Estimates for ideal, clean interfaces

Pd(111) in contact with BaO-terminated BaZrO$_{3}$(001) by ML-estimated r2SCAN+rVV10 (remark: this method failed a lab check: a work of adhesion's change between two substrates) -> work of separation 1 J/m²